# Learned estimates of DFT results (not first-principles results)

We ran ML-DFT (r2SCAN) on Ge12H14BrCuN2 (P-1, no. 2) and found that its r2SCAN gap without the coupling is 1.6 eV.
When Mg(BCl4)2 (P-4n2, no. 118) is calculated with ML-DFT (r2SCAN), the net moment is 0.00 μB per atom.